Calculated results with some random noise added

With approximate HSE06, we obtain for Zr at a site normally held by Hf as a nearest neighbour of a single Lu atom replacing Hf in monoclinic HfO2 an energy released by the reaction Lu_Hf(-1) + Zr_Hf(0) → Lu_Hf–Zr_Hf(-1) of 0.37 eV. With approximate HSE06, we obtain for a complex of a Ge atom occupying a Si site and Mg in place of one Si atom in 4H-SiC a 0/-1 level relative to the VBM of 0.6 eV.